# Surrogate-model predictions for known or invented materials (not calculations)

[ML-r2SCAN] BiCuNiSe3 (space group P212121): static dielectric constant ε_0 = 31.4
[ML-r2SCAN+U, with HSE06's ε∞] Fe2W2MoO12 (space group C2/c): static dielectric constant ε_0 = 9.9
[ML-r2SCAN] orthorhombic Sn2Al3Rb5F22 (space group Pmmn, No. 59): static dielectric constant ε_0 = 6.20
[ML-r2SCAN+U and HSE06] ZnZrF6 (space group R-3): static dielectric constant ε_0 = 7.1
[ML-r2SCAN] Mg2Mn2Co3Se7 (space group P-4m2): static dielectric constant ε_0 = 8.7
[ML-HSE06] tetragonal TiAlLaBaO6 (space group P4/nmm, No. 129): static dielectric constant ε_0 = 35.8
[ML-r2SCAN and r2SCAN+rVV10] CdZnS2 (space group P3m1): static dielectric constant ε_0 = 8.8
[ML-r2SCAN and r2SCAN+rVV10] rhombohedral ErNaSe2 (space group R-3m, No. 166): static dielectric constant ε_0 = 12.5
[ML-r2SCAN] monoclinic Mg3P3N7 (space group P2/c, No. 13): static dielectric constant ε_0 = 10.1
[ML-r2SCAN and HSE06] K5PuO6 (space group Pm): static dielectric constant ε_0 = 9.1
[ML-HSEsol] tetragonal InBe2CuS4 (space group I-42m, No. 121): static dielectric constant ε_0 = 8.1
[ML-r2SCAN and r2SCAN+rVV10] monoclinic Nb2SiSe4 (space group P2_1/c, No. 14): static dielectric constant ε_0 = 14.4